# ML estimates for possibly hypothetical materials

[ML-r2SCAN] RbAlH3 [P21/c]: shear modulus = 6.8 GPa
[ML-r²SCAN+rVV10 with HSE06 band edges] YGa2 (10-11) on a ZrSe3 (001) substrate (remark: this method failed a lab check): Schottky barrier height for electrons = 0.13 eV